The following values are all machine-learning estimates of the named functional's results, rather than calculations or measurements. Some random noise has been added.

ML-estimated HSE06 predicts the interstitial trapping energy (energy before capture minus energy after, neutral charge states throughout) for the O interstitial held at a cluster of four S substituted next to a vacancy in Ge (Fd-3m) to be 1.2 eV.
The ML-estimated HSE06 functional places the pair binding energy (neutral charge states, negative if unbound) for SiGe containing vanadium substituting for Si and the V_Si defect as nearest neighbours at 2.95 eV.
Note on Mn on a host lattice site and substitutional C in adjacent positions in the germanium lattice: neutral-state binding energy with ML-estimated HSE06 is 0.9 eV.
ML-estimated HSE06 predicts the overall cluster binding energy (all species neutral, positive when more stable than the fully separated parts) for a complex of one vacancy and two In and two Al on adjoining lattice sites in silicon to be 6.1 eV.
For the nearest-neighbour pair of N substituting for Ge and the vanadium-on-Ge substitution in SiGe, ordered as zinc blende (the real alloy is random) (remark: all defects neutral), the ML-estimated HSE06 pairwise binding energy is 0.94 eV.
